Estimates, from a fitted model

Columns: ML-estimated bandgap [eV]; ML-estimated polycrystalline bulk modulus [GPa]; ML-estimated static dielectric constant
Tl3Ta2AsS11 is 1.81 23.7 15.1
Bi2CrO6 is 1.71 55 27.2
RbTmCdS3 is 3.23 34.2 10.8
Cs2CuCl0.7Br3.3 is 1.79 13.9 5.9
La3SmS5Br2 (Cc) is 2.77 53 17.2
CsI0.8Br0.2 is 6.00 13.2 6.4
LaYCd3Se6 (#167) is 1.81 51 16.5
Ba0.99Fe0.01SnS2 is 2.19 35.0 15.5
CsGdCr2O8 is 2.46 37.2 9.1
Bi2O0.03Te2.97 (#166) is 0.18 34.4 127
Cs3NaCeB15O26 is 3.78 40.5 5.4
Ag4TeO5 is 1.48 86 12.1
SnP2Se3O3 is 2.64 19.9 12.4
KAg2BiS3 is 1.55 29.6 26.5
Cs2TlSb3Se6 is 1.43 18.6 27.0
DySi3BiO9 is 4.47 98 11.2
CaCdSnSe4 (#40) is 2.00 35.1 12.5
CrPbO3.25S0.75 is 2.19 62 25.2
SnS1.96Se0.04 is 2.16 29.9 13.6
GaNaSe8Si3 is 2.83 27.1 8.9
K2PdBr0.89Cl3.11 is 1.79 14.3 5.2
Na2Si2Se5 is 2.93 19.6 7.7
K0.03Na1.97In2SiO6 is 3.93 92 8.8
Co0.9Pd0.1Br2 (#164) is 3.07 15.3 5.7
CoNbO6Sr2 is 1.82 164 23.6
K3PNO8 is 4.17 25.2 5.4
EuLuAgSe3 (Pnma) is 1.76 52 14.6
AlHg2SbS5 is 2.30 32.2 26.0
KEuSiSe4 is 1.45 25.8 10.2
SnH5CI1.77Br1.23O2 is 2.46 11.5 7.9
Na2Mg2CrBr3Cl6 is 2.78 24.8 5.8
HHgOI is 2.71 24.6 9.9